Values estimated by a neural network for real and hypothetical materials.

[ML-r²SCAN+rVV10] As4 Ge1 Sn2 (R-3): transverse speed of sound = 2.12 km s⁻¹
[ML-r²SCAN+rVV10] Ba1 Ga2 Se5 Sr1 (P6_3/m): vibrational free energy at 200 K = -8.7 meV/atom
[ML-r²SCAN] GdGa (Pnma): ε″ (interband, 2 eV) = 15.2
[ML-r²SCAN] Er2 Ge2 Mg1 (P4/mbm): elastic modulus c66 = 72.3 GPa